triclinic C₁₈H₂₀Br₂AsO₄ (P1̄) / ML-HSE06 / estimated Eg (direct): 3.36 eV
rhombohedral ScTi₃Sr₃N₈ (R3̄m) / ML-r²SCAN / volume-normalised absorption cross-section of a small spherical particle in water over 700–1350 nm: 5.84 μm²/μm³
orthorhombic Sr₃CaMg₃ (Cmmm) / ML-r²SCAN / ε2^inter(1.25 eV): 12.1
rhombohedral Ca₂LaMg₂Ge₂ (R3̄m) / ML-r²SCAN+rVV10 / ρ·λ: 33.8 ×10⁻¹⁶ Ω m²